Estimated by a model fitted to DFT

Compound; Space group; Case; Functional; Remark; Result
alpha-Ge; -; Zn atom occupying a Ge site beside Zn replacing a Ge atom; surrogate HSE06; shallow levels aren't counted; -3/-4 level, VBM-referenced 0.7 eV
4H-SiC; P63mc; Ti substituting for Si and the C_Si substitutional defect on neighbouring sites; ML-estimated HSE06; shallow levels aren't counted; 0/-1 thermodynamic level (from VBM) 2.83 eV
crystalline InGaZnO4, with Ga and Zn ordered in rows; -; Mg substituting for In and O on the In sublattice on neighbouring sites; surrogate HSE06; shallow levels aren't counted; transition level above valence band (+1/0) 0.86 eV
2H-WSe2; -; Mg_W-Mo_W pair; ML-HSE06; shallow levels aren't counted; ε(-2/-3) above the valence band maximum 1.09 eV
cubic InP; F-43m; phosphorus atom at an interstitial site beside a carbon interstitial; estimated HSE06; shallow levels aren't counted; energy of the +1/0 transition above the valence band top 1.1 eV
quartz-type GeO2; -; Be_i interstitial beside a Ge vacancy; ML-estimated HSE06; shallow levels aren't counted; ε(0/-2) above the valence band maximum 4.36 eV
beta-Si3N4; -; As on the N site next to substitutional Li on the Si sublattice; surrogate HSE06; shallow levels aren't counted; transition level above valence band (+3/+2) 0.6 eV
α-quartz SiO2; P3221; first-neighbour pair formed by substitutional C on the O site and substitutional P on the O site; ML-predicted HSE06; shallow levels aren't counted; transition level above valence band (+1/0) 3.53 eV
h-BN; P63/mmc; C_B substitutional defect paired with Sc on the B sublattice at nearest-neighbour distance; ML-predicted HSE06; shallow levels aren't counted; ε(0/-1) referenced to the valence band edge 4.82 eV
wurtzite BeO; P63mc; Cd in place of one Be atom paired with interstitial Be; ML-predicted HSE06; shallow levels aren't counted; +2/0 level relative to the VBM 5.81 eV
zinc-blende GaAs; -; single Te atom replacing As in the first coordination shell of I at a site normally held by As; ML-HSE06; shallow levels aren't counted; location of ε(+3/+1) above the valence band edge 0.99 eV
monoclinic HfO2; -; 1NN complex of the F_i defect with a single Se atom replacing O; ML-estimated HSE06; shallow levels aren't counted; +5/+3 level relative to the VBM 1 eV
diamond cubic Si; -; Li interstitial paired with an extra, interstitial Si atom; ML-HSE06; shallow levels aren't counted; position of the +3/+1 level above the VBM 0.13 eV
β-Ga2O3; -; one Al atom in place of a host Ga atom next to the N interstitial; ML-predicted HSE06; shallow levels aren't counted; E(0/-1) − E_VBM 2.82 eV
hexagonal La2O3; P-3m1; Sr at a La site paired with an extra, interstitial Cl atom; estimated HSE06; shallow levels aren't counted; ε(+1/0) referenced to the valence band edge 0.69 eV
monoclinic ZrO2; -; Hf on the Zr sublattice with W at a site normally held by Zr as its nearest neighbour; ML-HSE06; shallow levels aren't counted; transition level above valence band (+1/0) 3.51 eV
Hf0.5Zr0.5O2 in hafnia's polar orthorhombic form, with Hf and Zr in alternate (001) planes; -; nearest-neighbor pair of a Co interstitial and Sc at a Hf site; surrogate HSE06; shallow levels aren't counted; +2/+1 level relative to the VBM 1.72 eV
rutile titanium dioxide; #136; sodium in an interstitial position adjacent to vanadium in an interstitial position; ML-HSE06; shallow levels aren't counted; transition level above valence band (+2/+1) 3 eV
2H-MoS2; -; B_Mo substitutional defect as a nearest neighbour of B at a site normally held by Mo; ML-predicted HSE06; shallow levels aren't counted; thermodynamic charge transition level (-2/-3) from the valence band 1.08 eV
α-Al2O3; R-3c; In on Al's site next to Se on O's site; estimated HSE06; shallow levels aren't counted; (+4/+3) level measured from the valence band maximum 0.18 eV
wurtzite ZnO; -; Cu substituting for Zn paired with an interstitial K atom at nearest-neighbour distance; surrogate HSE06; shallow levels aren't counted; transition level above valence band (+1/0) 1.87 eV
wurtzite GaN; P63mc; Lu-on-Ga substitution paired with the Mn-on-Ga substitution at nearest-neighbour distance; estimated HSE06; shallow levels aren't counted; +1/0 ionization level above the VBM 0.88 eV
wurtzite AlN; -; La on the Al sublattice and a single La atom replacing Al side by side; ML-predicted HSE06; shallow levels aren't counted; +2/+1 charge-state transition energy above the VBM 0.21 eV
bixbyite In2O3; -; Li on In's site next to Sb on In's site; estimated HSE06; shallow levels aren't counted; (+2/+1) level measured from the valence band maximum 0.41 eV